Machine-learning estimates, not calculations

At the ML-estimated r2SCAN+rVV10 level, a CoGa (110) (Pm-3m)/ZrRh3 (110) (Pm-3m) junction shows a separation work of 4.2 J m⁻².

According to ML-estimated r2SCAN+rVV10, the Co (0001)–YAlO3 (001) interface (remark: this method failed a lab check: a work of adhesion's change between two substrates) has an ideal work of separation (W_sep) of 1.56 J m⁻².

At the ML-estimated r2SCAN+rVV10 level, a WSe2 (0001) (P63/mmc)/SrBi2Ta2O9 (110) (Cmc21) junction shows a separation work of 0.33 J m⁻².

According to ML-estimated r2SCAN+rVV10, the Pt3Sn (111)–CaMoO4 (001) interface (remark: this method failed a lab check: a work of adhesion's change between two substrates) has an ideal work of separation (W_sep) of 0.56 J m⁻².

At the ML-estimated r2SCAN+rVV10 level, Pbcn W2C(101) on P21/m Ir4Si5(001) shows a separation work of 4.48 J m⁻².

At the ML-estimated r2SCAN+rVV10 level, a Hf5Ge3 (0001) (P63/mcm)/LaH2 (111) (Fm-3m) junction shows a separation work of 1.81 J m⁻².

At the ML-estimated r2SCAN+rVV10 level, a LaRh2 (110) (Fd-3m)/HfIr3 (100) (Pm-3m) junction shows a separation work of 4.21 J m⁻².

According to ML-estimated r2SCAN+rVV10, a PtCoO2 (11-20) (R-3m)/Na2HgO2 (001) (I4/mmm) junction (remark: this method failed a lab check: work of separation) has a separation work of 0.94 J m⁻².

According to ML-estimated r2SCAN+rVV10, a SnWO4 (010) (Pnna)/GeO2 (10-10) (P3121) junction has a separation work of 1.54 J m⁻².

At the ML-estimated r2SCAN+rVV10 level, Fd-3m TiW(100) [bcc (100)] on P6/mmm BaAg5(10-10) shows a separation work of 2.7 J m⁻².

At the ML-estimated r2SCAN+rVV10 level, Cu(111) on Ni2Si(100) (Co2Si structure) (remark: this method has passed no lab check, and failed one on pairs that react) shows an ideal work of separation (W_sep) of 3.12 J m⁻².

At the ML-estimated r2SCAN+rVV10 level, a TiSi2 (001) (Fddd)/Tc (0001) (P63/mmc) junction shows a separation work of 5.23 J m⁻².

According to ML-estimated r2SCAN+rVV10, Fd-3m YIr2(111) on I4/mmm NbGa3(001) has a separation work of 3.45 J m⁻².

At the ML-estimated r2SCAN+rVV10 level, a PtSn (10-10) (P63/mmc)/CdSe (11-20) (P63mc) junction (remark: this method failed a lab check: work of separation) shows a separation work of 0.66 J m⁻².

According to ML-estimated r2SCAN+rVV10, P-6m2 LiPd(10-11) on P42/mnm GeO2(100) (remark: this method failed a lab check: work of separation) has a separation work of 1.59 J m⁻².

At the ML-estimated r2SCAN+rVV10 level, Fm-3m ThSe(100) on P63/mmc LaSeF(0001) (remark: this method failed a lab check: work of separation) shows a separation work of 0.94 J m⁻².

According to ML-estimated r2SCAN+rVV10, Pm-3m HoRh(110) on C2/m TaAs2(20-1) has a separation work of 2.73 J m⁻².

At the ML-estimated r2SCAN+rVV10 level, a Co (10-10) (P63/mmc)/SrPd2 (100) (Fd-3m) junction shows a separation work of 2.55 J m⁻².

According to ML-estimated r2SCAN+rVV10, a BeSe (110) (F-43m)/MgH2 (110) (P42/mnm) junction has a separation work of 1.03 J m⁻².

At the ML-estimated r2SCAN+rVV10 level, an Ag3Sn (001) (Pmmn)/LiPd (10-11) (P-6m2) junction shows a separation work of 2.11 J m⁻².

At the ML-estimated r2SCAN+rVV10 level, Fddd TiSi2(001) on F-43m CuI(110) (remark: this method failed a lab check: work of separation) shows a separation work of 1.27 J m⁻².

At the ML-estimated r2SCAN+rVV10 level, a Co (0001) (P63/mmc)/Pd (111) (Fm-3m) junction shows a separation work of 3.87 J m⁻².

According to ML-estimated r2SCAN+rVV10, Pmn21 WTe2(001) on I-4 BPO4(100) (remark: this method failed a lab check: work of separation) has a separation work of 0.18 J m⁻².

According to ML-estimated r2SCAN+rVV10, a Rb2CaH4 (001) (I4/mmm)/BN (0001) (P63/mmc) junction has a separation work of 0.25 J m⁻².